# Surrogate-model predictions for real and hypothetical materials

Ni3IrIn4 (space group P-62c) was studied in ML-DFT (r2SCAN), where its bulk modulus equals 131 GPa.

ZrTe3/4H-SiC (000-1) was studied in ML-r2SCAN with HSE06 band edges (remark: this method failed a lab check), where its electron Schottky barrier equals 1.8 eV.

The (010) surface of Ca2Au4Hg3 (space group Cmce) was studied in an ML model of the study of adsorption in HSE06+D4 (starting from r2SCAN's structures), where its energy of adsorption of OH from the D4-corrected HSE06 hybrid functional equals -0.1 eV.

Within ML-DFT (r2SCAN), La2Ti3VGa8 (space group P21/m) is found to have a plasma energy of 1.8 eV.

Within ML-r2SCAN+rVV10, Zn(0001) on Ta2O5(100) (B-type pentoxide structure) (remark: this method failed a lab check) is found to have a work of interfacial separation per unit area of 0.5 J m⁻².

Within ML-r2SCAN and HSE06, CaSc2CuO5 (space group Pbca) is found to have a high-frequency relative permittivity of 4.2.

non-crystalline Ge13Sb26Si16Te45 was studied in ML-r2SCAN+D3 (remark: a learned potential made the glass), where its predicted electronic gap not counting tail states equals 1.1 eV.

non-crystalline S13Si64Y23 was studied in ML-r2SCAN+rVV10 (remark: a learned potential made the glass), where its modulus of elasticity equals 80 GPa.

amorphous Si63Al32Ti5 oxide was studied in ML-DFT (r2SCAN) (remark: a learned potential made the glass), where its per-atom formation energy equals -3.0 eV/atom.

Ag2MgGeS4 (space group I-4) was studied in ML-r2SCAN and r2SCAN+rVV10, where its static k value equals 8.

Within ML-r2SCAN+U, Na2TlFe2CuO6 (space group P2/m) (at 300 kelvin) is found to have a lattice contribution to thermal conductivity in the isotopically pure limit of 5 W m⁻¹ K⁻¹.

Within ML-r2SCAN+rVV10 with HSE06 band edges, monolayer PtSe2 on HfTe2 (remark: this method failed a lab check) is found to have an electron Schottky barrier of 0.8 eV.

amorphous Al2O3 covered by Pb3Au was studied in ML-DFT (r2SCAN) (remark: a learned potential made the glass), where its unrelaxed work of separation equals 0.3 J m⁻².

Within ML-DFT (r2SCAN), Ca2Zn5Ga3 (space group P-4m2) is found to have a bulk modulus of 64 GPa.

Within ML-hybrid DFT (HSE06), Li on Mg's site in Mg2SnGeN4 (space group Pmn21) (remark: further charges may be stable) is found to have an ε(0/-1) − Ev of 0.8 eV.

amorphous S16Ge7Te77 was studied in ML-r2SCAN+D3 (remark: a learned potential made the glass), where its predicted electronic gap not counting tail states equals 1.0 eV.